At the ML-PBEsol level, SrRh4Ga2 [Pnma] shows a ρ(300 K) of 66 micro-ohm cm.

At the ML-r²SCAN+rVV10 level, CdCuSbS4 [P4mm] shows a predicted energy band gap of 0.1 eV.

According to ML-r²SCAN+rVV10, Ti2SnO6 [P21/c] has a hole effective mass of 2.8 m₀.

At the ML-HSE06 with spin–orbit coupling level, the In0.5Al0.25Ga0.25As–CdS1−xSex (x = 0.25) heterointerface, (001) orientation, at the in-plane lattice constant of InP (remark: this method failed a lab check) shows a valence band offset Ev(In0.5Al0.25Ga0.25As) − Ev(CdS0.75Se0.25) of 1.1 eV.